Surrogate-model predictions for real and hypothetical materials:

rhombohedral Cs1 S2 Y1 in R-3m by ML-DD-r2SCANH with spin-orbit coupling => DD-r2SCANH minimum direct gap minus fundamental gap 0.692 eV
trigonal Nd1 O8 Rb3 V2 in P-3m1 by ML-DD-r2SCANH with spin-orbit coupling (remark: 4f levels left out) => DD-r2SCANH minimum direct gap minus fundamental gap 0.064 eV
tetragonal calcium metaantimonate in P42/mnm by ML-DD-r2SCANH with spin-orbit coupling => DD-r2SCANH minimum direct gap minus fundamental gap 0.000 eV
RbBO2 in R-3c by ML-DD-r2SCANH => DD-r2SCANH minimum direct gap minus fundamental gap 0.003 eV